Estimated by a model fitted to DFT

{"compound": "orthorhombic Fe3C (010) with a monoclinic Ta2Te3 (20-1) overlayer", "method": "ML-r2SCAN+rVV10", "work of separation [J/m²]": 1.6}
{"compound": "cubic FeSi (100) with a fcc Cu (111) overlayer", "method": "ML-r2SCAN+rVV10", "remark": "this method failed a lab check: work of separation", "work of separation [J/m²]": 3.6}
{"compound": "rhombohedral AlF3 (11-20) with an α-Al (110) overlayer", "method": "ML-r2SCAN+rVV10", "remark": "this method failed a lab check: work of separation", "work of separation [J/m²]": 0.4}
{"compound": "rock-salt LiF (100) with an orthorhombic Ti3B4 (001) overlayer", "method": "ML-r2SCAN+rVV10", "remark": "this method failed a lab check: work of separation", "work of separation [J/m²]": 0.6}
{"compound": "cubic Lu2Ti2O7 (100) with a cubic ScS (100) overlayer", "method": "ML-r2SCAN+rVV10", "remark": "this method failed a lab check: work of separation", "work of separation [J/m²]": 1.4}
{"compound": "orthorhombic Rh2O3 (100) with a wolframite-type NiWO4 (120) overlayer", "method": "ML-r2SCAN+rVV10", "work of separation [J/m²]": 1.9}
{"compound": "cubic Pr2O3 (100) with a cubic CsCl (100) overlayer", "method": "ML-r2SCAN+rVV10", "work of separation [J/m²]": 0.8}
{"compound": "Pbam Ti9Se2(010) on Fm-3m TiN(100)", "method": "ML-r2SCAN+rVV10", "work of separation [J/m²]": 2}
{"compound": "zinc-blende ZnTe (100) with a hexagonal AlB2 (0001) overlayer", "method": "ML-r2SCAN+rVV10", "remark": "this method failed a lab check: work of separation", "work of separation [J/m²]": 0.5}
{"compound": "cubic Ag2O (100) with a cubic Ir (111) overlayer", "method": "ML-r2SCAN+rVV10", "remark": "this method failed a lab check: work of separation", "work of separation [J/m²]": 2.8}
{"compound": "rhombohedral BaTiO3 (11-20) with a loellingite FeAs2 (101) overlayer", "method": "ML-r2SCAN+rVV10", "work of separation [J/m²]": 0.9}
{"compound": "cubic GaN (110) with a rock-salt PaN (100) overlayer", "method": "ML-r2SCAN+rVV10", "remark": "this method failed a lab check: work of separation", "work of separation [J/m²]": 2.2}
{"compound": "B2 TbMg (110) with a cubic Nb3Pt (100) overlayer", "method": "ML-r2SCAN+rVV10", "work of separation [J/m²]": 3}
{"compound": "Fd-3m ZnCr2O4(100) on Fd-3m Ge(110)", "method": "ML-r2SCAN+rVV10", "work of separation [J/m²]": 1.9}
{"compound": "cubic YN (100) with a hexagonal Dy (10-10) overlayer", "method": "ML-r2SCAN+rVV10", "remark": "this method failed a lab check: work of separation", "work of separation [J/m²]": 1.7}
{"compound": "rhombohedral Y6WO12 (10-11) with a cubic TmAu (111) overlayer", "method": "ML-r2SCAN+rVV10", "remark": "this method failed a lab check: work of separation", "work of separation [J/m²]": 2.4}
{"compound": "hexagonal Pt2Si3 (10-10) with an AlB2-type YSi2 (10-10) overlayer", "method": "ML-r2SCAN+rVV10", "work of separation [J/m²]": 2}
{"compound": "trigonal AgScSe2 (10-12) with a tetragonal TiAl (101) overlayer", "method": "ML-r2SCAN+rVV10", "remark": "this method failed a lab check: work of separation", "work of separation [J/m²]": 1.6}
{"compound": "tetragonal Bi2O2Se (112) with a hexagonal SrPd5 (10-10) overlayer", "method": "ML-r2SCAN+rVV10", "remark": "this method failed a lab check: work of separation", "work of separation [J/m²]": 1.7}
{"compound": "Ba(110) on HfO2(110) (polar orthorhombic hafnia structure)", "method": "ML-r2SCAN+rVV10", "remark": "this method failed a lab check: a work of adhesion's change between two substrates", "work of separation [J/m²]": 1.2}
{"compound": "orthorhombic CaH2 (100) with a cubic Fe (110) overlayer", "method": "ML-r2SCAN+rVV10", "remark": "this method failed a lab check: work of separation", "work of separation [J/m²]": 2.2}
{"compound": "Pm-3n V3Ge(100) on Fm-3m SrO(100)", "method": "ML-r2SCAN+rVV10", "remark": "this method failed a lab check: work of separation", "work of separation [J/m²]": 1.3}
{"compound": "RhSi (001)–Co (0001) interface", "method": "ML-r2SCAN+rVV10", "remark": "this method has passed no lab check, and failed one on pairs that react", "work of separation [J/m²]": 3.4}
{"compound": "B2 ErMg (110) with a hexagonal Co (0001) overlayer", "method": "ML-r2SCAN+rVV10", "work of separation [J/m²]": 3.3}